| compound | method | remark | Young's modulus [GPa] |
|---|---|---|---|
| amorphous Fe43B33Co14P10 | ML-r²SCAN | a learned potential made the glass; the modulus is about 15% above a fully relaxed glass's | 203 |
| a-(TiO₂)₀.₆₃₉(Ta₂O₅)₀.₁₉₇(Nb₂O₅)₀.₁₆₃ | ML-r2SCAN+rVV10 | a learned potential made the glass | 96 |
| a-Nb₁₂Te₁₄Se₇₄ (at.%) | ML-r2SCAN+rVV10 | a learned potential made the glass | 16.9 |
| a-H₄₂Si₃₂N₂₆ (density 2.098 g/cm³) | ML-r2SCAN+rVV10 | a learned potential made the glass | 76 |
| a-(In₂O₃)₀.₉₄(Al₂O₃)₀.₀₆ | ML-r2SCAN+rVV10 | a learned potential made the glass | 110 |
| Fe₈₆Ni₂B₁₂ metallic glass (at.%) | ML-r²SCAN | a learned potential made the glass; the modulus is about 15% above a fully relaxed glass's | 157 |
| a-(BaO)₀.₇₂₆(Nb₂O₅)₀.₂₇₄ | ML-r2SCAN+rVV10 | a learned potential made the glass | 44.8 |
| a-Si₀.₇₄Mg₀.₂₆O₀.₄₇₅N₀.₈₄₄ | ML-r2SCAN+rVV10 | a learned potential made the glass | 176 |
| a-Al₀.₅₇Hf₀.₄₃O₁.₁₄₃N₀.₃₈₁ | ML-r2SCAN+rVV10 | a learned potential made the glass | 165 |
| amorphous Al39Hf25Sc23Si13 oxide | ML-r2SCAN+rVV10 | a learned potential made the glass | 133 |
| amorphous In50Sn32Ti18 oxide | ML-r2SCAN+rVV10 | a learned potential made the glass | 116 |
| amorphous Te48Al40Ga8Zn4 oxide | ML-r2SCAN+rVV10 | a learned potential made the glass | 67 |
| a-(Al₂O₃)₀.₃₉₉(SiO₂)₀.₃₇₈(BaO)₀.₁₄(SrO)₀.₀₈₄ | ML-r2SCAN+rVV10 | a learned potential made the glass | 87 |
| amorphous Al62C38 oxynitride with 35% N | ML-r2SCAN+rVV10 | a learned potential made the glass | 150 |
| a-Sn₃Si₃S₉₄ (at.%) | ML-r2SCAN+rVV10 | a learned potential made the glass | 10.6 |
| amorphous Zr34Nb32Ti24La10 oxide | ML-r2SCAN+rVV10 | a learned potential made the glass | 106 |
| a-(TiO₂)₀.₇₂₇(Bi₂O₃)₀.₂₁₂(GeO₂)₀.₀₆₁ | ML-r2SCAN+rVV10 | a learned potential made the glass | 86 |
| a-(SiO₂)₀.₅₄₈(Y₂O₃)₀.₂₇₄(BaO)₀.₁₇₈ | ML-r2SCAN+rVV10 | a learned potential made the glass | 81 |
| a-Hf₀.₅₃Mg₀.₂₈Y₀.₁₁Al₀.₀₈O₀.₁₅₉N₀.₉₇₇ | ML-r2SCAN+rVV10 | a learned potential made the glass | 150 |
| amorphous Ge7Te76S17 | ML-r2SCAN+rVV10 | a learned potential made the glass | 18.7 |
| W₈₄Ge₄C₁₂ metallic glass (at.%) | ML-r²SCAN | a learned potential made the glass; the modulus is about 15% above a fully relaxed glass's | 231 |
| Co₉₀Zr₅B₅ metallic glass (at.%) | ML-r²SCAN | a learned potential made the glass; the modulus is about 15% above a fully relaxed glass's | 153 |
| a-(SiO₂)₀.₄₄₁(HfO₂)₀.₂₄₇(WO₃)₀.₂₃₇(Ga₂O₃)₀.₀₇₅ | ML-r2SCAN+rVV10 | a learned potential made the glass | 58 |
| a-(SnO₂)₀.₇₁₈(Ga₂O₃)₀.₁₇₉(Ta₂O₅)₀.₁₀₃ | ML-r2SCAN+rVV10 | a learned potential made the glass | 123 |